Formula; Space group; Functional; Result
rhombohedral Ca3Si8Cu; #160; ML-r²SCAN; interband ε2 (1 eV) 22
La2Mg8Sc2In3Ga3; P-4m2; ML-r²SCAN; width of hyperbolic range 0.00 eV
trigonal La3NpSb2N8; #164; ML-r2SCAN shifted to the HSE06 gap; refractive index at 589 nm (along c) 3.0
hexagonal Ga3W6N4 (gallium tungsten nitride); #187; ML-r²SCAN; Young's modulus 336 GPa
tetragonal Y2Rh3NiSi4 (yttrium rhodium nickel silicide); #115; ML-r²SCAN; interband ε2 (1.25 eV) 28
tetragonal K2NiO2 (potassium nickel oxide); #139; ML-r2SCAN+U; highest longitudinal phonon frequency at gamma 867 cm-1
ZrSi2(001)/Cu(100) junction, fit 4; -; ML-r2SCAN+rVV10; contact potential -0.2 eV
monoclinic Ba-Ni-Au compound Ba6Ni2Au; #12; ML-r²SCAN; least unscreened plasma energy over polarisations 1.9 eV